# Learned estimates of DFT results for known or invented materials (not calculations)

With ML-DFT-r2SCAN, we obtain for a neutral Sn vacancy in ZnRh2SnO6 in C2/m (Sn-rich) a unrelaxed formation energy of 8 eV.
With ML-DFT-r2SCAN, we obtain for the Vac_Ni× defect in BCo₂Ni in Pnma, #62 (μ_Ni at the Ni-rich limit) a unrelaxed formation energy of 1.6 eV.
With ML-DFT-r2SCAN, we obtain for a neutral S vacancy in Cu5Si2S7 in Cc (S-rich) a unrelaxed formation energy of 3.4 eV.
With ML-DFT-r2SCAN, we obtain for the Vac_Si× defect in GeSi₂ in Cmcm, #63 (μ_Si at the Si-rich limit) a unrelaxed formation energy of 3.5 eV.
With ML-DFT-r2SCAN, we obtain for the Vac_Ag× defect in Ag₃CaZn₇ in R3̄c, #167 (μ_Ag at the Ag-rich limit) a unrelaxed formation energy of 0.9 eV.
With ML-DFT-r2SCAN, we obtain for the Vac_Si× defect in SiW₂ in Fm3̄m, #225 (μ_Si at the Si-rich limit) a unrelaxed formation energy of 2.9 eV.
With ML-DFT-r2SCAN, we obtain for a neutral Ni vacancy in BaRa2Ni7P11 in P-6 (Ni-rich) a unrelaxed formation energy of 1.7 eV.
With ML-DFT-r2SCAN, we obtain for the Vac_Na× defect in Au₄LiNa₂ in R3̄m, #166 (μ_Na at the Na-rich limit) a unrelaxed formation energy of 1.5 eV.
Calculations on the Vac_Hf× defect in HfMnSi₂ in Immm, #71 (μ_Hf at the Hf-rich limit) with ML-DFT-r2SCAN yield a unrelaxed formation energy of 4.0 eV.
Calculations on the Vac_Te× defect in PdTe₂Ti in P6₃/m, #176 (μ_Te at the Te-rich limit) with ML-DFT-r2SCAN yield a unrelaxed formation energy of 3.1 eV.
Calculations on the Vac_Be× defect in BeSb₄Sn₂Zn in I4̄, #82 (μ_Be at the Be-rich limit) with ML-DFT-r2SCAN yield a unrelaxed formation energy of 1.6 eV.
With ML-DFT-r2SCAN, we obtain for a neutral O vacancy in LaGaO3 in R-3c (O-rich) a unrelaxed formation energy of 6 eV.
Calculations on a neutral Al vacancy in InAl4As5 in Imm2 (Al-rich) with ML-r2SCAN+rVV10 yield a unrelaxed formation energy of 4.7 eV.
With ML-DFT-r2SCAN, we obtain for a neutral Sr vacancy in SrGaTeF in P4/nmm (Sr-rich) a unrelaxed formation energy of 6 eV.
With ML-DFT-r2SCAN, we obtain for a neutral Ge vacancy in Co5Ge3 in I4/mcm (Ge-rich) a unrelaxed formation energy of 1.1 eV.
With ML-DFT-r2SCAN, we obtain for the Vac_Ir× defect in BaGa₂Ir₃ in P3₂12, #153 (μ_Ir at the Ir-rich limit) a unrelaxed formation energy of 1.3 eV.
Calculations on the Vac_Sn× defect in B₂Rh₃Sn in P6/mmm, #191 (μ_Sn at the Sn-rich limit) with ML-DFT-r2SCAN yield a unrelaxed formation energy of 1.2 eV.
Calculations on the Vac_Sr× defect in Fe₃O₁₃Rb₂Sc₃Sr₃ in R3̄, #148 (μ_Sr at the Sr-rich limit) with ML-DFT-r2SCAN yield a unrelaxed formation energy of 9 eV.
With ML-DFT-r2SCAN, we obtain for the Vac_Hf× defect in B₂Hf₂Ir₅Y in P4/mbm, #127 (μ_Hf at the Hf-rich limit) a unrelaxed formation energy of 3.8 eV.
With ML-DFT-r2SCAN, we obtain for the Vac_C× defect in zirconium(IV) carbonate (Zr(CO₃)₂) in C2/c, #15 (μ_C at the C-rich limit) a unrelaxed formation energy of 12 eV.
Calculations on a neutral Fe vacancy in Ca3Fe6Sn2O16 in Pm (Fe-rich) with ML-DFT-r2SCAN yield a unrelaxed formation energy of 8 eV.
Calculations on the Vac_Zn× defect in Al₂Se₆Zn₃ in C2, #5 (μ_Zn at the Zn-rich limit) with ML-r2SCAN+rVV10 yield a unrelaxed formation energy of 3.5 eV.
Calculations on the Vac_In× defect in Al₃Ga₁₂InSb₁₆ in P4̄3m, #215 (μ_In at the In-rich limit) with ML-r2SCAN+rVV10 yield a unrelaxed formation energy of 2.9 eV.
With ML-DFT-r2SCAN, we obtain for the Vac_Al× defect in Al₂B₂Cu₅Ga in P4/mbm, #127 (μ_Al at the Al-rich limit) a unrelaxed formation energy of 1.4 eV.
With ML-DFT-r2SCAN, we obtain for the Vac_Co× defect in cobalt(III) oxide (Co₂O₃) in Pbcn, #60 (μ_Co at the Co-rich limit) a unrelaxed formation energy of 5.1 eV.
Calculations on the Vac_Ge× defect in Ge₃PdY₂ in P6/mmm, #191 (μ_Ge at the Ge-rich limit) with ML-DFT-r2SCAN yield a unrelaxed formation energy of 2.0 eV.
With ML-DFT-r2SCAN, we obtain for the Vac_Sr× defect in Mg₃Sr₃Zn₈ in Pnnm, #58 (μ_Sr at the Sr-rich limit) a unrelaxed formation energy of 2.4 eV.
With ML-DFT-r2SCAN, we obtain for the Vac_Mg× defect in cubic double perovskite strontium magnesium molybdate (μ_Mg at the Mg-rich limit) a unrelaxed formation energy of 10 eV.
Calculations on the Vac_Pb× defect in CdPbTe₂ in I4̄2d, #122 (μ_Pb at the Pb-rich limit) with ML-r2SCAN+rVV10 yield a unrelaxed formation energy of 2.3 eV.
Calculations on the Vac_Ag× defect in silver molybdate (Ag₂MoO₄) in Fddd, #70 (μ_Ag at the Ag-rich limit) with ML-DFT-r2SCAN yield a unrelaxed formation energy of 1.2 eV.
Calculations on a neutral Nb vacancy in LaNbO3 in R-3c (Nb-rich) with ML-DFT-r2SCAN yield a unrelaxed formation energy of 3.1 eV.
Calculations on a neutral N vacancy in MgGaON in Pca21 (N-rich) with ML-DFT-r2SCAN yield a unrelaxed formation energy of 4.4 eV.